Machine-learning estimates, not calculations

1. rock-salt MgO, Mn interstitial paired with substitutional Ga on the O site at nearest-neighbour distance: estimated HSE06 reaction energy gain for Ga_O(+1) + Mn_i(+2) → Ga_O–Mn_i(+3) 0.6 eV
2. silicon, H_Si-V_Si pair [+1]: surrogate r2SCAN energy barrier for diffusion (excluding formation) 1.58 eV
3. antiferrodistortive SrTiO3, Re_Ti substitutional defect next to interstitial N: ML-predicted HSE06 (remark: shallow levels aren't counted) +4/+3 level, VBM-referenced 1.81 eV
4. Si2N2O, +2 state of the Mn interstitial, orthorhombic: ML-estimated r2SCAN diffusion barrier 0.45 eV
5. wurtzite BeO, first-neighbour pair formed by one N atom in an interstitial position and the Cl-on-O substitution: ML-estimated HSE06 binding energy with the Fermi level at mid-gap 1.5 eV
6. monoclinic HfO2, nearest-neighbour configuration of Ba on the Hf sublattice and La substituting for Hf: ML-estimated HSE06 binding energy at E_F = the host's own trapped hole's level 0.12 eV
7. wurtzite zinc(II) oxide (P6<sub>3</sub>mc, No. 186), O-site F adjacent to an interstitial vanadium atom: ML-HSE association energy (F<sub>O</sub><sup>+1</sup> + vanadium<sub>i</sub><sup>+1</sup> + 2 e⁻ ⇌ (F<sub>O</sub>–vanadium<sub>i</sub>)<sup>0</sup>, positive if bound) -0.35 eV
8. In2O3 (Ia-3), interstitial germanium diffusion, bixbyite, charge +4: ML-estimated r2SCAN long-range migration barrier 1.5 eV
9. β-Ga2O3, interstitially diffusing N with charge -3: surrogate HSE06 long-range migration barrier 1.54 eV
10. HfZrO4 (Pc), As atom occupying a Zr site next to In substituting for Zr, an ordered alloy: ML-predicted HSE06 (remark: shallow levels aren't counted) thermodynamic -2/-4 level above the valence band 4.86 eV
11. zinc-blende SiGe (F-43m), nearest-neighbour configuration of an interstitial H atom and Ag substituting for Ge, an ordered alloy: estimated HSE06 neutral-state association energy 1.47 eV
12. C (Fd-3m), B in place of one C atom paired with a vacant C site: ML-estimated HSE06 binding energy of the pair in charge state -2 1.28 eV
13. rutile TiO2 (P42/mnm), first-neighbour pair formed by N occupying one O site and an interstitial H atom: ML-estimated HSE06 (remark: shallow levels aren't counted) +8/+6 level, VBM-referenced 0.63 eV
14. InGaZnO4 (P2/m), complex of Al in place of one Ga atom and a Mn atom occupying a Ga site, an ordered alloy: surrogate HSE06 (remark: shallow levels aren't counted) (+1/0) level measured from the valence band maximum 1.15 eV
15. SiC (F-43m), Cu migration by the interstitial mechanism, 3C, charge +2: ML-r2SCAN rate-limiting migration barrier 2.01 eV
16. α-Al2O3, Se_O-Fe_i pair: estimated HSE06 (remark: shallow levels aren't counted) E(+5/+4) − E_VBM 0.42 eV
17. ZnTe (F-43m), Al_i with charge +3, zinc-blende: ML-estimated r2SCAN migration barrier 1.09 eV
18. wurtzite AlN, I on N's site next to La on Al's site: estimated HSE06 (remark: shallow levels aren't counted) +2/0 charge-state transition energy above the VBM 4.34 eV
19. BN (F-43m), Ba on B's site next to Br on N's site: surrogate HSE06 (remark: shallow levels aren't counted) E(+2/+1) − E_VBM 0.92 eV
20. alpha-GaN, nearest-neighbour pair of Ba at a site normally held by Ga and Sn at a site normally held by Ga: ML-HSE06 binding energy (positive if they attract) (Ba_Ga(0) + Sn_Ga(+1) → Ba_Ga–Sn_Ga(+1)) 0.14 eV
21. GeO2 (P3121), Cd migration by the interstitial mechanism, α-quartz, charge +2: ML-estimated r2SCAN activation energy for migration 0.26 eV
22. alpha-quartz SiO2, complex of substitutional F on the O site and Cu at a site normally held by Si at nearest-neighbour separation: ML-predicted HSE06 (remark: shallow levels aren't counted) thermodynamic +1/0 level above the valence band 0.6 eV
23. rhombohedral LaAlO3, Fe in interstitial configuration in charge state 0: estimated r2SCAN activation energy for migration 1.33 eV
24. TaC, Se substituting Ta and migrating via a Ta vacancy, rock-salt: estimated r2SCAN diffusion barrier 5.14 eV
25. bulk 2H-WSe2, S on Se's site next to Zr on W's site: ML-predicted HSE06 (remark: shallow levels aren't counted) 0/-1 level, VBM-referenced 0.2 eV
26. zinc-blende GaP, S_P-Se_P complex: ML-predicted HSE06 (remark: shallow levels aren't counted) charge transition level (+2/0) below the conduction band minimum 0.06 eV
27. germanium, Bi substituting for Ge paired with a vacancy on the Ge sublattice at nearest-neighbour distance: ML-predicted HSE06 (remark: shallow levels aren't counted) 0/-1 charge-state transition energy above the VBM 0.18 eV
28. beta-Si3N4 (P63/m), Ag on Si's site next to a vacancy of N: ML-estimated HSE06 (remark: shallow levels aren't counted) energy of the -1/-2 transition above the valence band top 2.32 eV
29. GaSb, +2 state of Hf interstitial, zinc-blende: surrogate r2SCAN energy barrier for diffusion (excluding formation) 1.61 eV
30. cubic CaF2, Se atom occupying a F site paired with Sr on the Ca site: ML-HSE06 (remark: shallow levels aren't counted) transition level above valence band (+3/+2) 1.72 eV
31. zinc-blende InP (F-43m), niobium in place of one indium atom beside iron on the indium site: ML-predicted HSE06 binding energy (positive if they attract) (between neutral defects) 0.72 eV
32. WC-type TaN, Si_N + V_N complex: ML-r2SCAN kinetic barrier to long-range diffusion 5.3 eV